Approximate values from a learned model for known or invented materials

[ML-r2SCAN] Cr2Ni4Ga2C in P-6m2: −ε′/ε″ (633 nm) = 0.0
[ML-r2SCAN] BaCaPd2Ga2 in P-3m1: −ε′/ε″ (633 nm) = 0.9
[ML-r2SCAN] LaMn3ReC3 in R-3: −ε′/ε″ (633 nm) = 0.0
[ML-r2SCAN] LaPdHfSn2 in P4/nmm: −ε′/ε″ (633 nm) = 0.0
[ML-r2SCAN] Zr2Ir5Al in Pbam: −ε′/ε″ (633 nm) = 0.0
[ML-r2SCAN] Ra2InO4 in I4/mmm: −ε′/ε″ (633 nm) = 0.2
[ML-r2SCAN] Ti2GeN in P63/mmc: −ε′/ε″ (633 nm) = 0.0
[ML-r2SCAN] Sr4CoIn12 in Im-3m: −ε′/ε″ (633 nm) = 0.9
[ML-r2SCAN] BaMg7 in Immm: −ε′/ε″ (633 nm) = 1.3
[ML-r2SCAN] Ti3V3Rh2 in Pmm2: −ε′/ε″ (633 nm) = 0.2
[ML-r2SCAN] LaPd2In in Fm-3m: −ε′/ε″ (633 nm) = 0.7
[ML-r2SCAN] BaLa2MgIn4Pt3 in P4/mmm: −ε′/ε″ (633 nm) = 0.3